Machine-learning estimates, not calculations

compound; symmetry; case; functional; result
zinc-blende cadmium telluride; -; defect pair of substitutional Ag on the Cd site and Na at an interstitial site (Ag_Cd–Na_i); ML-HSE; E_bind (neutral pair from neutral constituents, positive if bound) 1.8 eV
4H-silicon carbide; -; defect pair of substitutional Ga on the Si site and Be at an interstitial site (Ga_Si–Be_i); ML-HSE; E_bind ((Ga_Si-Be_i)′ formed from Ga_Si′ + Be_i×, positive if bound) 0.17 eV
rutile TiO2; P42/mnm; Al on Ti's site next to Se on O's site; ML-predicted HSE; E_bind ((Al_Ti-Se_O)• formed from Al_Ti′ + Se_O••, positive if bound) 0.52 eV
rhombohedral lanthanum aluminate; -; defect pair of substitutional Re on the La site and substitutional Se on the O site (Re_La–Se_O); ML-HSE; E_bind ((Re_La-Se_O)′′ formed from Re_La′′ + Se_O×, positive if bound) 1.11 eV
HZO; Pc, No. 7; defect pair of a Hf-on-Zr antisite defect and a Hf monovacancy (Hf_Zr–V_Hf), ordered alloy structure; estimated HSE; E_bind ((Hf_Zr-V_Hf)′′′′ formed from Hf_Zr× + V_Hf′′′′, positive if bound) 0.19 eV
monoclinic zirconia; -; defect pair of substitutional Ge on the Zr site and substitutional In on the Zr site (Ge_Zr–In_Zr); ML-HSE; E_bind ((Ge_Zr-In_Zr)× formed from Ge_Zr× + In_Zr×, positive if bound) 0.47 eV
zinc-blende GaAs; F-43m; Si on Ga's site next to Te on As's site; ML-HSE; E_bind (Fermi level at the valence band maximum, positive if bound) -0.51 eV
cubic yttrium oxide; -; defect pair of substitutional C on the Y site and substitutional F on the O site (C_Y–F_O); ML-estimated HSE; E_bind ((C_Y-F_O)′′′′ formed from C_Y′′′ + F_O′, positive if bound) 2.19 eV